C20H17FO in P-1 by ML-HSE06 hybrid DFT → estimated band gap 3.64 eV
aluminum nitride (AlN) in P-421m, no. 113, (102) surface plane by ML-r2SCAN+rVV10 → ionization energy 5.71 eV
NaInSe2 in I-42d by ML-r2SCAN meta-GGA → electronic permittivity by r2SCAN 4.85
Ni(001) on Li3PO4(010) (lithiophosphate structure) by ML-r2SCAN+rVV10 with HSE06 band edges → electron barrier 4.11 eV